These calculated values have been blurred a little, so none is exact.

Note that the approximate HSE06 with spin–orbit coupling conduction band discontinuity ΔEc (positive if higher in GaAs0.8125Sb0.1875) for the interface of GaAs1−xPx (x = 0.125) with GaAs1−xSbx (x = 0.1875) (substrate: GaAs(001)) is -0.06 eV.
Q: What is the approximate HSE06 with spin–orbit coupling conduction band discontinuity ΔEc (positive if higher in GaAs0.1875Sb0.8125) for the interface of AlxGa1−xSb (x = 0.4375) with GaAs1−xSbx (x = 0.8125) (substrate: InAs(001))? A: -0.4 eV.
For a system consisting of the interface of AlAs1−xSbx (x = 0.5) with AlAs1−xSbx (x = 0.6875) (substrate: InP(001)), the approximate HSE06 with spin–orbit coupling conduction band discontinuity ΔEc (positive if higher in AlAs0.3125Sb0.6875) is 0.0 eV.
Modelling the interface of PbHfO3 with BaSnO3 (substrate: SrHfO3(001)) (remark: this method failed a lab check: barrier for electrons) with approximate dielectric-dependent hybrid with spin–orbit coupling, one finds that the conduction band discontinuity ΔEc (positive if higher in BaSnO3) is -1.32 eV.
